Machine-learning estimates, not calculations

monoclinic ZrO2, (W_{Zr}–C_{i}) defect complex / surrogate hybrid DFT (HSE06) / binding energy (positive if they attract) (W_Zr(+1) + C_i(0) → W_Zr–C_i(+1)) 1.28 eV
InP, (Be_{In}–C_{P}) defect complex / estimated hybrid DFT (HSE06) (remark: shallow levels aren't counted) / transition level below conduction band (+1/-1) 1.09 eV
β-Ga2O3 (C2/m), (C_{O}–Fe_{Ga}) defect complex / ML-predicted hybrid DFT (HSE06) / binding energy (positive if they attract) (Fermi level at the host's own trapped hole's level) -0.12 eV
monoclinic ZnGaInO4 (P2/m), (Ti_{In}–Zr_{Ga}) defect complex, an ordered alloy / estimated hybrid DFT (HSE06) / binding energy (positive if they attract) (Ti_In(+1) + Zr_Ga(+1) → Ti_In–Zr_Ga(+2)) -0.12 eV
monoclinic HfO2 (P21/c), (Cd_{Hf}–Re_{Hf}) defect complex / ML-hybrid DFT (HSE06) / binding energy (positive if they attract) (Fermi level at mid-gap) 0.85 eV
rutile SnO2, (C_{O}–Co_{i}) defect complex / surrogate hybrid DFT (HSE06) / binding energy (positive if they attract) (C_O(+2) + Co_i(+2) → C_O–Co_i(+4)) -0.81 eV
ZnO, (Al_{Zn}–N_{O}) defect complex / surrogate hybrid DFT (HSE06) / binding energy (positive if they attract) (between neutral defects) 1.99 eV
4H-SiC (P63mc), Bi on C's site next to a vacancy of Si / ML-estimated hybrid DFT (HSE06) (remark: shallow levels aren't counted) / transition level above valence band (+1/0) 0.96 eV
bixbyite In2O3 (Ia-3), (Be_{In}–O_{In}) defect complex / ML-predicted hybrid DFT (HSE06) (remark: shallow levels aren't counted) / transition level above valence band (0/-1) 2.49 eV
rhombohedral TaLiO3 (R3c), Na interstitial migration, q = +1 / surrogate DFT (r2SCAN) / migration barrier 1.75 eV
fluorite CaF2, (S_{F}–Cl_{i}) defect complex / ML-estimated hybrid DFT (HSE06) / binding energy (positive if they attract) (between neutral defects) 1.85 eV
α-quartz SiO2 (P3221), (F_{O}–Cu_{i}) defect complex / ML-estimated hybrid DFT (HSE06) / binding energy (positive if they attract) (Fermi level at the conduction band's bottom) 0.07 eV